Neural-network predictions for real and hypothetical materials:

Task: estimate the ML-r2SCAN+rVV10 result for La<sub>8</sub>As<sub>3</sub>Te<sub>4</sub>Se in R-3m.
Answer: enthalpy of formation -1.96 eV atom⁻¹

Task: estimate the ML-DFT (r2SCAN) result for the Zn-Co-Ni-Ir compound ZnCo<sub>3</sub>NiIr<sub>5</sub> in P4/mnc.
Answer: enthalpy of formation 0.00 eV atom⁻¹